Estimated by a model fitted to DFT

Within ML-HSE, a substitutional strontium impurity at the zirconium site next to a substitutional lanthanum impurity at the zirconium site in ordered Hf0.5Zr0.5O2 (space group Pc) (an ordered alloy) (remark: shallow levels aren't counted) is found to have an ε(2+/+) − E_v of 0.46 eV. Within surrogate HSE, a copper interstitial defect next to a substitutional molybdenum impurity at the aluminum site in sapphire (Al2O3) (remark: shallow levels aren't counted) is found to have an ε(2-/3-) − E_v of 7.92 eV. Within surrogate HSE, a beryllium interstitial defect next to a substitutional fluorine impurity at the oxygen site in monoclinic HfO2 (space group P2_1/c) (remark: shallow levels aren't counted) is found to have an ε(3+/+) − E_v of 4.03 eV. A substitutional tin impurity at the carbon site next to a substitutional beryllium impurity at the silicon site in zinc-blende SiC was studied in estimated HSE (remark: shallow levels aren't counted), where its ε(+/0) − E_v equals 0.6 eV.